Estimates for ideal, clean interfaces

Calculations on MnPS₃(001) with a cubic LaAlO₃(110) overlayer with ML-estimated r²SCAN+rVV10 yield a W_sep of 0.34 J/m².
With ML-estimated r²SCAN+rVV10, we obtain for hexagonal NbN(10-10) with a ScSb(100) overlayer a W_sep of 1.28 J/m².
Calculations on I41/amd YSi2(001) on F-43m ScPtSb(100) with ML-estimated r²SCAN+rVV10 (remark: this method failed a lab check: work of separation) yield a W_sep of 2.13 J/m².
With ML-estimated r²SCAN+rVV10, we obtain for F-43m ZnSe(110) on P63/mmc LaSeF(10-10) a W_sep of 0.33 J/m².
With ML-estimated r²SCAN+rVV10, we obtain for FeNi₃(111) with a TaNi₃(100) overlayer a W_sep of 5.3 J/m².
With ML-estimated r²SCAN+rVV10, we obtain for MgBe₂N₂(0001) with a CaMg₂N₂(0001) overlayer a W_sep of 0.54 J/m².
With ML-estimated r²SCAN+rVV10, we obtain for YPt₂(111) with a Pd₃Te₂(010) overlayer a W_sep of 2.97 J/m².
With ML-estimated r²SCAN+rVV10, we obtain for monoclinic Ga₂O₃(100) with a Ge(110) overlayer a W_sep of 0.46 J/m².
Calculations on P4/nmm HfSiS(001) on Pm-3m ScPd3(110) with ML-estimated r²SCAN+rVV10 yield a W_sep of 1.62 J/m².
With ML-estimated r²SCAN+rVV10, we obtain for K₂SO₄(100) with a PtF₄(100) overlayer a W_sep of 1.05 J/m².
With ML-estimated r²SCAN+rVV10, we obtain for PbS(100) with a MoSi₂(101) overlayer (remark: this method failed a lab check: work of separation) a W_sep of 1.3 J/m².
With ML-estimated r²SCAN+rVV10, we obtain for MgMoN₂(10-12) with an Y₂BiO₂(001) overlayer (remark: this method failed a lab check: work of separation) a W_sep of 2.46 J/m².